## orthorhombic Ti3NbCo4 [Pmmm]
ML-DFT-r2SCAN results
interband ε2 (5 eV): 10.1